Read every value below as a machine-learned estimate of what the stated method would give, not as a calculation or measurement. Some random noise has been added.

We consider F on the Ge sublattice with interstitial N as its nearest neighbour in germanium, for which the surrogate HSE06 binding energy (neutral pair relative to its separate neutral parts, positive if bound) is 2.6 eV.
For reference, the surrogate HSE06 pair binding energy for the first-neighbour pair formed by Bi occupying one O site and one Re atom in place of a host Al atom in LaAlO3 (remark: all defects neutral) is 0.7 eV.
The short answer is that the surrogate r2SCAN dopant segregation energy (positive if the dopant prefers the semiconductor interior to every interface site) for an interstitial Au atom at the Ge(001) face beneath a layer of Ca5Si3 (remark: an idealized interface) is about -3.38 eV.
Question: For B at an interstitial site trapped by a vacancy decorated with three B on adjacent substitutional sites in Ge, what is the capture energy (drop in energy on adding one neutral interstitial to the neutral cluster) in surrogate HSE06? Answer: about 4.5 eV.
For reference, the surrogate r2SCAN work of separation after relaxation for a film of Zn(0001) on W2C(101) (ζ-Fe2N structure) with a sheet density of 1.3e15 O atoms per cm² at the interface (remark: not checked against measurements) is 0.4 J/m2.
